Machine-learning estimates, not calculations

Compound & Symmetry & System & Functional & Remark & Result \\
\hline
diamond & - & extra, interstitial cobalt atom beside nitrogen at a carbon site & ML-estimated HSE06 & shallow levels aren't counted & ε(0/-1) − E_V 5.11 eV \\
α-quartz SiO2 & P3221 & I on O's site next to a vacancy of O & ML-estimated HSE06 & shallow levels aren't counted & ε(+3/+1) referenced to the valence band edge 1.73 eV \\
zinc-blende InP & - & W on In's site next to interstitial P & surrogate HSE06 & shallow levels aren't counted & ε(+1/0) − E_V 0.93 eV \\
crystalline InGaZnO4, with Ga and Zn ordered in rows & - & B_In substitution paired with Sn replacing an In atom & estimated HSE06 & shallow levels aren't counted & +2/+1 level relative to the VBM 0.06 eV \\